Approximate values from a learned model (not first-principles results).

At the ML-r²SCAN+rVV10 with HSE06 band edges level, orthorhombic TiSi(210)/tetragonal AgGaS2(101) (remark: this method failed a lab check) shows a Schottky barrier height for electrons of 0.83 eV.
At the ML-r²SCAN+rVV10 with HSE06 band edges level, cubic NbC(100)/rhombohedral B6As(01-12) (remark: this method failed a lab check) shows a Schottky barrier height for electrons of 1.50 eV.
According to ML-r²SCAN+rVV10 with HSE06 band edges, fcc Cu(100)/cubic Cu3NbSe4(110) (remark: this method failed a lab check) has a Schottky barrier height for electrons of 0.81 eV.
At the ML-r²SCAN+rVV10 with HSE06 band edges level, tetragonal NbAs(101)/rock-salt LuN(100) (remark: this method failed a lab check) shows a Schottky barrier height for electrons of -0.01 eV.
At the ML-r²SCAN+rVV10 with HSE06 band edges level, bcc Nb(111)/chalcopyrite AgInTe2(001) (remark: this method failed a lab check) shows a Schottky barrier height for electrons of 0.29 eV.
According to ML-r²SCAN+rVV10 with HSE06 band edges, fcc Pt(100)/orthorhombic Ca2Sn(001) (remark: this method failed a lab check) has a Schottky barrier height for electrons of 0.55 eV.
According to ML-r²SCAN+rVV10 with HSE06 band edges, antifluorite Ir2P(100)/zinc-blende BeTe(110) (remark: this method failed a lab check) has a Schottky barrier height for electrons of 1.42 eV.
According to ML-r²SCAN+rVV10 with HSE06 band edges, cubic LaMg2(100)/tetragonal Cu2S(100) (remark: this method failed a lab check) has a Schottky barrier height for electrons of 0.41 eV.
At the ML-r²SCAN+rVV10 with HSE06 band edges level, tetragonal MoO2(001)/zinc-blende AlSb(110) (remark: this method failed a lab check) shows a Schottky barrier height for electrons of 1.19 eV.
According to ML-r²SCAN+rVV10 with HSE06 band edges, tetragonal Ti5Te4(110)/tetragonal MgF2(100) (remark: this method failed a lab check) has a Schottky barrier height for electrons of 1.81 eV.
According to ML-r²SCAN+rVV10 with HSE06 band edges, Heusler Co2MnSn(110)/cubic InSb(100) (remark: this method failed a lab check) has a Schottky barrier height for electrons of -0.05 eV.
At the ML-r²SCAN+rVV10 with HSE06 band edges level, fcc Au(110)/rhombohedral NaInSe2(01-12), coincidence cell 3 (remark: this method failed a lab check) shows a Schottky barrier height for electrons of 0.25 eV.
At the ML-r²SCAN+rVV10 with HSE06 band edges level, cubic LaZn(100)/orthorhombic CuSbS2(001) (remark: this method failed a lab check) shows a Schottky barrier height for electrons of 0.52 eV.
At the ML-r²SCAN+rVV10 with HSE06 band edges level, Cmcm BaPd(010) on P4/nmm BiOCl(001), fit 2 (remark: this method failed a lab check) shows a Schottky barrier height for electrons of -0.37 eV.
At the ML-r²SCAN+rVV10 with HSE06 band edges level, Pnma TiSi(210) on P4/nmm Ba2OTe(001) (remark: this method failed a lab check) shows a Schottky barrier height for electrons of 0.72 eV.
At the ML-r²SCAN+rVV10 with HSE06 band edges level, L21 Co2MnAl(111)/orthorhombic Ag2O3(010) (remark: this method failed a lab check) shows a Schottky barrier height for electrons of 0.21 eV.
At the ML-r²SCAN+rVV10 with HSE06 band edges level, fcc Al(100)/rhombohedral MgPSe3(0001) (remark: this method failed a lab check) shows a Schottky barrier height for electrons of 1.37 eV.
At the ML-r²SCAN+rVV10 with HSE06 band edges level, Pm-3m TmTl(111) on R-3m Ba2NF(10-14) (remark: this method failed a lab check; 4f levels left out) shows a Schottky barrier height for electrons of 0.05 eV.
At the ML-r²SCAN+rVV10 with HSE06 band edges level, bcc Na(110)/perovskite ScYO3(100) (remark: this method failed a lab check) shows a Schottky barrier height for electrons of 1.91 eV.
At the ML-r²SCAN+rVV10 with HSE06 band edges level, Fm-3m Fe3Al(110) on P31c Si3N4(10-10) (remark: this method failed a lab check) shows a Schottky barrier height for electrons of 4.00 eV.
According to ML-r²SCAN+rVV10 with HSE06 band edges, fcc Cu(110)/tetragonal LaOF(100), coincidence cell 2 (remark: this method failed a lab check) has a Schottky barrier height for electrons of 2.79 eV.
At the ML-r²SCAN+rVV10 with HSE06 band edges level, P42/mnm TaO2(100) on P42/mnm SnO2(110) (remark: this method failed a lab check) shows a Schottky barrier height for electrons of -0.53 eV.
At the ML-r²SCAN+rVV10 with HSE06 band edges level, Fm-3m Pt(100) on P63/mmc K3Sb(0001) (remark: this method failed a lab check) shows a Schottky barrier height for electrons of -0.26 eV.
At the ML-r²SCAN+rVV10 with HSE06 band edges level, hexagonal NbAu2(11-20)/cubic BaZrO3(100) (remark: this method failed a lab check) shows a Schottky barrier height for electrons of 1.27 eV.
At the ML-r²SCAN+rVV10 with HSE06 band edges level, orthorhombic CrB(021)/hexagonal ScAl3C3(0001) (remark: this method failed a lab check) shows a Schottky barrier height for electrons of 0.60 eV.
According to ML-r²SCAN+rVV10 with HSE06 band edges, TaN(11-20) (P-62m)/orthorhombic InPO4(010) (remark: this method failed a lab check) has a Schottky barrier height for electrons of 1.55 eV.
At the ML-r²SCAN+rVV10 with HSE06 band edges level, orthorhombic Mo2C(101)/cubic ScPtSb(110) (remark: this method failed a lab check) shows a Schottky barrier height for electrons of 0.85 eV.
At the ML-r²SCAN+rVV10 with HSE06 band edges level, Fm-3m Au(111) on Pnma AlO2H(100) (remark: this method failed a lab check) shows a Schottky barrier height for electrons of 4.38 eV.
According to ML-r²SCAN+rVV10 with HSE06 band edges, P63/mmc Dy(0001) on I-42m Ag2BaGeS4(110) (remark: this method failed a lab check; 4f levels left out) has a Schottky barrier height for electrons of 0.30 eV.
According to ML-r²SCAN+rVV10 with HSE06 band edges, orthorhombic W2C(101)/orthorhombic ZnSiN2(010), coincidence cell 2 (remark: this method failed a lab check) has a Schottky barrier height for electrons of 2.17 eV.
According to ML-r²SCAN+rVV10 with HSE06 band edges, I4/mmm ZrH2(112) on P63mc AlN(10-10) (remark: this method failed a lab check) has a Schottky barrier height for electrons of 2.22 eV.
According to ML-r²SCAN+rVV10 with HSE06 band edges, orthorhombic PtGe(011)/cubic ZnS(111)A, coincidence cell 2 (remark: this method failed a lab check) has a Schottky barrier height for electrons of 1.74 eV.